{"formula": "C₃H₆N₄O", "sg": "P2₁/c", "case": "(1 1 0)-oriented surface", "xc": "ML-r2SCAN meta-GGA", "ionization potential [eV]": 6.4}
{"formula": "Cs₂TeSe₂", "sg": "Cmc2₁", "case": "(0 1 0)-oriented surface", "xc": "ML-r2SCAN meta-GGA", "ionization potential [eV]": 3.4}
{"formula": "Tl3CdBr5", "sg": "I4/mcm", "case": "(102) surface", "xc": "ML-r2SCAN meta-GGA", "ionization potential [eV]": 6.3}
{"formula": "Ca₂Sr₂SbPH₂", "sg": "P2₁", "case": "(1 1 0)-oriented surface", "xc": "ML-r2SCAN+rVV10", "ionization potential [eV]": 3.3}
{"formula": "barium tin sulfide (BaSn₃S₄)", "sg": "P2₁/m", "case": "(1 1 3̄)-oriented surface", "xc": "ML-r2SCAN meta-GGA", "ionization potential [eV]": 4.4}
{"formula": "ScO(OH)", "sg": "Pnma", "case": "(2 1 0)-oriented surface", "xc": "ML-r2SCAN+rVV10", "ionization potential [eV]": 6.6}
{"formula": "SrPO3", "sg": "C2/c", "case": "(10-1) surface", "xc": "ML-r2SCAN meta-GGA", "ionization potential [eV]": 6.3}
{"formula": "gallium indium oxide (GaInO₃)", "sg": "Cmc2₁", "case": "(0 1 0)-oriented surface", "xc": "ML-r2SCAN meta-GGA", "ionization potential [eV]": 7.2}